Read every value below as a machine-learned estimate of what the stated method would give, not as a calculation or measurement. Some random noise has been added.

Note on the ZrGa/Si(110) interface with one Ag atom in an interstitial position (remark: an idealized interface): segregation energy (final minus initial energy as the dopant leaves the semiconductor interior for the best interface site) with surrogate r2SCAN is about -2.11 eV.
If you need the separation energy per unit area (after relaxation, impurity kept on the side that minimizes the energy) for the Ag(111)/VN(001) (rock salt structure) boundary decorated with a sheet density of 2.4e14 C atoms per cm² (remark: not checked against measurements), surrogate r2SCAN gives 1.1 J/m2.
The surrogate r2SCAN result for the bulk-to-interface segregation energy of Se at a site normally held by Ge at the interface of Ge(001) with an overlayer of amorphous AlLaO3 (remark: an idealized interface; a learned potential made the glass) is about -1.5 eV.
Property: best-site segregation energy (interface minus semiconductor interior); system: the Cr_i defect at the interface that Si(110) forms with CoSi (remark: an idealized interface); surrogate r2SCAN value: about -2.18 eV.
In the case of the B_i defect at the interface between Ni3Ge and Si(110) (remark: an idealized interface), the solute segregation energy (energy with the dopant at its preferred interface site less that with it in the semiconductor) from surrogate r2SCAN is -3.6 eV.
For reference, the surrogate r2SCAN+rVV10 relaxed film-substrate work of separation for Cu(001) deposited over an amount of N equivalent to 3/4 ML on WC-ended ζ-Fe2N-type W2C(110) (remark: this method has passed no lab check, and failed one on pairs that react) is about 1.82 J/m².
As for the Au(001)/Si-ended FeSi-type CoSi(111) junction incorporating S at a coverage of 1/4 ML (remark: not checked against measurements), the relaxed work of separation with surrogate r2SCAN comes out at 1.38 J/m2.
The minimum segregation energy (interface minus semiconductor interior, at the most favourable site) obtained with surrogate r2SCAN for the N interstitial at the RuO2/Si(001) interface (remark: an idealized interface) is about -3.6 eV.
What does surrogate r2SCAN+rVV10 give for the work of separation (relaxed separated slabs minus the joined interface, per unit area, with the impurity on its preferred side) of Pb(001) deposited over 1.8e14 atoms/cm² of B on tugarinovite-type WO2(111) (remark: this method has passed no lab check, and failed one on pairs that react)? 0.8 J/m².
The surrogate HSE06 value of the defect-pair binding energy for Br substituting for Ge with one Re atom in place of a host Si atom as its nearest neighbour in SiGe (F-43m) (remark: all defects neutral) is 1.68 eV.
